According to ML-r2SCAN+rVV10 with HSE06 band edges, a vacancy on the sulfur sublattice in RbDyS4 (P4/nbm, #125) (remark: further charges may be stable; 4f levels left out) has a transition level above valence band (0/-1) of 1.60 eV. According to ML-r2SCAN with HSE06 band edges, a lithium atom occupying a calcium lattice site in CaSc2TiO6 (R3, #146) (remark: further charges may be stable) has a transition level above valence band (0/-1) of 1.04 eV. According to ML-r2SCAN with HSE06 band edges, a nitrogen atom occupying an oxygen lattice site in β-SnB4O7 (remark: further charges may be stable) has a transition level above valence band (0/-1) of 1.08 eV. At the ML-HSE level, a vacancy on the sulfur sublattice in KAu3GeS4 (Pbca, #61) (remark: further charges may be stable) shows a transition level above valence band (0/-1) of 2.18 eV. At the ML-HSE level, a carbon atom occupying an oxygen lattice site in Na6Li4Nd3Sm2O20 (P-3m1, #164) (remark: further charges may be stable; 4f levels left out) shows a transition level above valence band (0/-1) of 2.74 eV. According to ML-DD-RSH-CAM, a carbon atom occupying a zinc lattice site in ZnGa2O4 (Fd-3m, #227) (remark: further charges may be stable) has a transition level above valence band (0/-1) of 6.01 eV. At the ML-HSE level, antisite silver on the aluminum sublattice in AgAlS2 (P-4m2, #115) (remark: further charges may be stable) shows a transition level above valence band (0/-1) of 0.60 eV. According to ML-r2SCAN with HSE06 band edges, a niobium atom occupying a lanthanum lattice site in K5La4Si4O16F (I-4, #82) (remark: further charges may be stable) has a transition level above valence band (0/-1) of 5.57 eV. According to ML-HSE, a native germanium interstitial in CaGeAs2 (I-42d, #122) (remark: further charges may be stable) has a transition level above valence band (0/-1) of 0.85 eV. At the ML-DD-RSH-CAM level, a sodium atom occupying a mercury lattice site in HgCd2Te2Se (Cmc2_1, #36) (remark: further charges may be stable) shows a transition level above valence band (0/-1) of 0.03 eV. At the ML-DD-RSH-CAM level, a nitrogen atom occupying an oxygen lattice site in BaCr2Ge2O8 (P2_1/c, #14) (remark: further charges may be stable) shows a transition level above valence band (0/-1) of 3.68 eV. At the ML-HSE level, an interstitial hydrogen atom in diamond (C) (remark: further charges may be stable) shows a transition level above valence band (0/-1) of 3.51 eV. According to ML-HSE, a phosphorus atom occupying a sulfur lattice site in GaS (P-6m2, #187) (remark: further charges may be stable) has a transition level above valence band (0/-1) of 0.48 eV. According to ML-r2SCAN+rVV10 with HSE06 band edges, a cerium atom occupying a sodium lattice site in NaFeS2 (C2/m, #12) (remark: further charges may be stable) has a transition level above valence band (0/-1) of 2.21 eV. According to ML-r2SCAN+rVV10 with HSE06 band edges, a gallium atom occupying an arsenic lattice site in Mg2SnSiAs4 (I-4, #82) (remark: further charges may be stable) has a transition level above valence band (0/-1) of 1.06 eV. According to ML-HSE, a magnesium atom occupying a lutetium lattice site in LuVO4 (I4_1/amd, #141) (remark: further charges may be stable) has a transition level above valence band (0/-1) of 0.69 eV. According to ML-r2SCAN with HSE06 band edges, a native oxygen interstitial in AlSbO4 (P3_121, #152) (remark: further charges may be stable) has a transition level above valence band (0/-1) of 3.20 eV. According to ML-r2SCAN+rVV10 with HSE06 band edges, Co on P's site in KSmP2S6 (P21) (remark: further charges may be stable; 4f levels left out) has a transition level above valence band (0/-1) of 1.39 eV. At the ML-HSE level, Mg on Ga's site in CdGa4As4Se (R3m) (remark: further charges may be stable) shows a transition level above valence band (0/-1) of 0.03 eV. At the ML-r2SCAN with HSE06 band edges level, P on O's site in ZnO (P63mc) (remark: further charges may be stable) shows a transition level above valence band (0/-1) of 1.81 eV. At the ML-r2SCAN with HSE06 band edges level, Zn on Be's site in MgZn2BeO4 (I-42m) (remark: further charges may be stable) shows a transition level above valence band (0/-1) of 4.73 eV. According to ML-HSE, a carbon atom occupying a phosphorus lattice site in InP (F-43m, #216) (remark: further charges may be stable) has a transition level above valence band (0/-1) of 0.05 eV. According to ML-HSE, a carbon atom occupying an oxygen lattice site in AlVO4 (I-4, #82) (remark: further charges may be stable) has a transition level above valence band (0/-1) of 4.11 eV. At the ML-r2SCAN+rVV10 with HSE06 band edges level, a sulfur atom occupying a fluorine lattice site in AgC6F5 (Cmcm, #63) (remark: further charges may be stable) shows a transition level above valence band (0/-1) of 1.90 eV. According to ML-r2SCAN with HSE06 band edges, a nickel atom occupying a gallium lattice site in Ga2SiSe (I-42d, #122) (remark: further charges may be stable) has a transition level above valence band (0/-1) of 0.78 eV. According to ML-HSE, a vacancy on the mercury sublattice in Hg4BeSe5 (I-4, #82) (remark: further charges may be stable) has a transition level above valence band (0/-1) of 0.22 eV. At the ML-HSE level, Te on Be's site in Sr3BeTe4 (P-43m) (remark: further charges may be stable) shows a transition level above valence band (0/-1) of 1.46 eV. According to ML-r2SCAN with HSE06 band edges, a vacancy on the oxygen sublattice in MgNbO3F (P-1, #2) (remark: further charges may be stable) has a transition level above valence band (0/-1) of 4.95 eV. According to ML-r2SCAN with HSE06 band edges, a carbon atom occupying a nitrogen lattice site in CaSiN2 (Pbca, #61) (remark: further charges may be stable) has a transition level above valence band (0/-1) of 1.76 eV. At the ML-r2SCAN with HSE06 band edges level, a carbon atom occupying a bismuth lattice site in HoPdBi (F-43m, #216) (remark: further charges may be stable; 4f levels left out) shows a transition level above valence band (0/-1) of 0.00 eV. According to ML-r2SCAN with HSE06 band edges, a nitrogen atom occupying a sulfur lattice site in pirquitasite (Ag2ZnSnS4) (I-4, #82) (remark: further charges may be stable) has a transition level above valence band (0/-1) of 0.69 eV. At the ML-DD-RSH-CAM level, O on F's site in ZnF2 (P42/mnm) (remark: further charges may be stable) shows a transition level above valence band (0/-1) of 6.24 eV.